Estimated by a model fitted to DFT

crystal & theory & remark & interfacial work of separation [J/m2] \\
\hline
ErSb(100) (Fm$\bar{3}$m) on a BiOBr(001) (P4/nmm) substrate & surrogate r²SCAN+rVV10 & this method failed a lab check: work of separation & 0.37 \\
Pb(100) (Fm$\bar{3}$m) on a Nb$_{4}$AlC$_{3}$(0001) (P6$_{3}$/mmc) substrate & surrogate r²SCAN+rVV10 & - & 2.41 \\
Au(111)/Ga$_{2}$O$_{3}$(0001) (corundum type) interface & surrogate r²SCAN+rVV10 & this method failed a lab check: a work of adhesion's change between two substrates & 0.84 \\
HfIr$_{3}$(111) (Pm$\bar{3}$m) on a VB(010) (Cmcm) substrate & surrogate r²SCAN+rVV10 & - & 5.32 \\
Gd$_{2}$BiO$_{2}$(101) (I4/mmm) on an Ag(110) (Fm$\bar{3}$m) substrate & surrogate r²SCAN+rVV10 & - & 1.16 \\
YPt$_{2}$(111) (Fd$\bar{3}$m) on a TmIn$_{3}$(100) (Pm$\bar{3}$m) substrate & surrogate r²SCAN+rVV10 & - & 3 \\
Cs(100) (Im$\bar{3}$m) on a Pr(0001) (P6$_{3}$/mmc) substrate & surrogate r²SCAN+rVV10 & - & 0.43 \\
KI(110) (Fm$\bar{3}$m) on a LaOBr(001) (P4/nmm) substrate & surrogate r²SCAN+rVV10 & - & 0.19 \\
Pnma Ir2Si(001) on P63mc CdBr2(0001) [4H polytype] & surrogate r²SCAN+rVV10 & this method failed a lab check: work of separation & 0.42 \\
Pb(111) (Fm$\bar{3}$m) on a Co$_{2}$B(110) (I4/mcm) substrate & surrogate r²SCAN+rVV10 & - & 2.99 \\
IrGe$_{4}$(10$\bar{1}$0) (P3$_{1}$21) on a Mg(10$\bar{1}$0) (P6$_{3}$/mmc) substrate & surrogate r²SCAN+rVV10 & - & 1.72 \\
HfGe$_{2}$(010) (Cmcm) on a TcP$_{3}$(100) (Pnma) substrate & surrogate r²SCAN+rVV10 & this method failed a lab check: work of separation & 2.4 \\
PtGe$_{2}$(010) (Pnnm) on a Ti(0001) (P6$_{3}$/mmc) substrate & surrogate r²SCAN+rVV10 & - & 3.51 \\
Ir(001)/rhombohedral MoB2-type MoB$_{2}$(01$\bar{1}$2) interface & surrogate r²SCAN+rVV10 & this method has passed no lab check, and failed one on pairs that react & 5.03 \\
Nb$_{5}$Si$_{3}$(101) (I4/mcm) on a Ti(0001) (P6$_{3}$/mmc) substrate & surrogate r²SCAN+rVV10 & - & 4.52 \\
Ni$_{2}$In$_{3}$(10$\bar{1}$0) (P$\bar{3}$m1) on an YRh$_{2}$(110) (Fd$\bar{3}$m) substrate & surrogate r²SCAN+rVV10 & - & 3.19 \\
Ta$_{2}$GaC(0001) (P6$_{3}$/mmc) on a TiAl$_{3}$(001) (I4/mmm) substrate & surrogate r²SCAN+rVV10 & - & 4.74 \\
SrY$_{2}$O$_{4}$(001) (Pnma) on an InBr(010) (Cmcm) substrate & surrogate r²SCAN+rVV10 & - & 0.65 \\
TbZn(100) (Pm$\bar{3}$m) on an Ir(111) (Fm$\bar{3}$m) substrate & surrogate r²SCAN+rVV10 & - & 4.61 \\
VIr$_{3}$(100) (Pm$\bar{3}$m) on an Y$_{2}$MoO$_{6}$(100) (C2/c) substrate & surrogate r²SCAN+rVV10 & this method failed a lab check: work of separation & 2.77 \\
PtSe$_{2}$(0001) (P$\bar{3}$m1) on a NbB$_{2}$(11$\bar{2}$0) (P6/mmm) substrate & surrogate r²SCAN+rVV10 & - & 1.06 \\
MoN(11$\bar{2}$0) (P6$_{3}$mc) on a BaAg$_{5}$(0001) (P6/mmm) substrate & surrogate r²SCAN+rVV10 & - & 2.4 \\
Ni(111)/molybdite-type MoO$_{3}$(100) interface & surrogate r²SCAN+rVV10 & this method failed a lab check: a work of adhesion's change between two substrates & 1.21 \\
P-3m1 Pr2O2S(0001) on F-43m InP(111)B & surrogate r²SCAN+rVV10 & - & 0.93 \\
PtSn(10$\bar{1}$0) (P6$_{3}$/mmc) on a Cu$_{3}$NbSe$_{4}$(110) (P$\bar{4}$3m) substrate & surrogate r²SCAN+rVV10 & this method failed a lab check: work of separation & 0.96 \\
P-3m1 HfTe2(0001) on I4/mcm Hf2Si(001) & surrogate r²SCAN+rVV10 & - & 1.8 \\
Be(0001)/TiO$_{2}$(001) (anatase type) interface & surrogate r²SCAN+rVV10 & this method failed a lab check: a work of adhesion's change between two substrates & 1.31 \\
Ti$_{2}$N(111) (P4$_{2}$/mnm) on an Ag(110) (Fm$\bar{3}$m) substrate & surrogate r²SCAN+rVV10 & - & 2.55 \\
P63/mmc RhTe(10-11) on Fm-3m LaH2(111) & surrogate r²SCAN+rVV10 & - & 1.73 \\
MoTe$_{2}$(001) (P2$_{1}$/m) on a Cu$_{2}$MgSiSe$_{4}$(110) (Pmn2$_{1}$) substrate & surrogate r²SCAN+rVV10 & this method failed a lab check: work of separation & 0.27 \\
YPd$_{3}$(110) (Pm$\bar{3}$m) on a Pt(100) (Fm$\bar{3}$m) substrate & surrogate r²SCAN+rVV10 & - & 3.93 \\
Cu$_{3}$Au(111)/Li-terminated γ-LiAlO2-type LiAlO$_{2}$(101) interface & surrogate r²SCAN+rVV10 & this method failed a lab check: a work of adhesion's change between two substrates & 0.64 \\